Estimates from a network trained on simulations for possibly hypothetical materials (not calculations)

We ran ML-RPBE on the Ga₄ZnPd₃Ca₂(101) surface (P-4m2) and found that its adsorption energy of N by RPBE is 0.11 eV.
We ran an ML model of the study of adsorption in HSE06 (starting from r2SCAN's structures) on the (101) surface of LaNiRhSn2 (P4/nmm) and found that its adsorption energy of H by HSE06 is -0.63 eV.
We ran ML-r²SCAN on the Rh₂₁Mo₁₆Co₂₄Fe₃(130) surface (I-4) and found that its adsorption energy of OH by r2SCAN is -1.29 eV.
We ran ML-RPBE on the (111) surface of CeFeB4 (I4/mmm) and found that its adsorption energy of H by RPBE is -0.77 eV.
We ran ML-RPBE on the (101) surface of Gd2RuPd (P4/mmm) and found that its adsorption energy of H by RPBE is -0.74 eV.
We ran ML-RPBE on the La₃AsP₂(101) surface (I4/mmm) and found that its adsorption energy of H by RPBE is 0.00 eV.
When the AlScMo(0001) surface (P3₂12) is calculated with an ML model of the study of adsorption in HSE06 (starting from r2SCAN's structures), the adsorption energy of O by HSE06 is -2.34 eV.
When the CdMn₂Ge(102) surface (P4/mmm) is calculated with ML-r²SCAN, the adsorption energy of H by r2SCAN is -0.40 eV.
When the KSe₂(011) surface (Pnma) is calculated with ML-r²SCAN, the adsorption energy of OH by r2SCAN is 0.61 eV.
We ran an ML model of the study of adsorption in HSE06+D4 (starting from r2SCAN's structures) on the Sr₄Sb₃O₁₀(010) surface (Cmce) and found that its adsorption energy of CO by HSE06+D4 is -0.64 eV.
We ran ML-BEEF-vdW, on RPBE's structures on the PtTi₂Si₃(001) surface (P2/m) and found that its adsorption energy of CH3 by BEEF-vdW is 0.54 eV.
We ran ML-RPBE on the InY₂Ge(001) surface (P2₁/m) and found that its adsorption energy of N by RPBE is -0.67 eV.
When the In₃Y(111) surface (Pm-3m) is calculated with ML-RPBE, the adsorption energy of H by RPBE is 0.16 eV.
We ran an ML model of the study of adsorption in HSE06 (starting from r2SCAN+rVV10's structures) on the Mg₅Y₆(001) surface (Immm) and found that its adsorption energy of O by HSE06 is -3.42 eV.
We ran ML-RPBE on the (112) surface of Gd3Ta8P4Se8S16 (P4mm) and found that its adsorption energy of N by RPBE is 0.40 eV.
When the Pd₂LaSi₂(100) surface (I4/mmm) is calculated with ML-RPBE, the adsorption energy of O by RPBE is -1.77 eV.
When the (10-11) surface of Am (P63/mmc) is calculated with ML-RPBE, the adsorption energy of CO by RPBE is -1.53 eV.
When the Ga₃Co₂La(100) surface (Cmcm) is calculated with an ML model of the study of adsorption in HSE06 (starting from r2SCAN's structures), the adsorption energy of H by HSE06 is -0.69 eV.
We ran an ML model of the study of adsorption in HSE06 (starting from r2SCAN's structures) on the In₅V₇B₃₄(0001) surface (R3) and found that its adsorption energy of H by HSE06 is -0.42 eV.
We ran an ML model of the study of adsorption in HSE06 (starting from r2SCAN+rVV10's structures) on the Cu₂Pt(10-1) surface (C2/m) and found that its adsorption energy of CO by HSE06 is -1.76 eV.
When the (10-11) surface of Zn3O2Se (P-62m) is calculated with ML-RPBE, the adsorption energy of COOH by RPBE is 0.12 eV.
When the Sc₄Zr₃Hf₉As₁₆(210) surface (I4/mmm) is calculated with ML-r²SCAN, the adsorption energy of H2O by r2SCAN is -1.05 eV.
We ran ML-r²SCAN on the (112) surface of ZrRuSi (Ima2) and found that its adsorption energy of O by r2SCAN is -2.12 eV.
We ran ML-RPBE on the Hf₃B₂Te(10-10) surface (P6₃/mmc) and found that its adsorption energy of CO by RPBE is -1.81 eV.
When the (010) surface of Ge5SeS4 (P21/c) is calculated with an ML model of the study of adsorption in HSE06 (starting from r2SCAN+rVV10's structures), the adsorption energy of S by HSE06 is 0.69 eV.
When the ZnAuCuPt(110) surface (Pmmm) is calculated with an ML model of the study of adsorption in HSE06 (starting from r2SCAN's structures), the adsorption energy of N by HSE06 is 1.89 eV.
When the Ta₂Te₃(11-2) surface (C2/m) is calculated with ML-RPBE, the adsorption energy of H by RPBE is 0.25 eV.
When the (10-1) surface of Zn2Al2S5 (P21) is calculated with an ML model of the study of adsorption in HSE06 (starting from r2SCAN's structures), the adsorption energy of H by HSE06 is 1.76 eV.
When the Zn₃SrO₄(10-10) surface (P-62c) is calculated with ML-r²SCAN, the adsorption energy of C by r2SCAN is 4.37 eV.
We ran ML-RPBE on the IrRhNi₂Co(001) surface (P2₁/m) and found that its adsorption energy of C by RPBE is 1.84 eV.
When the (100) surface of Co (Pm-3n) is calculated with ML-RPBE, the adsorption energy of H by RPBE is -0.35 eV.
We ran an ML model of the study of adsorption in HSE06 (starting from r2SCAN's structures) on the (10-12) surface of Ti2Fe3Ga (P-3m1) and found that its adsorption energy of N by HSE06 is -2.15 eV.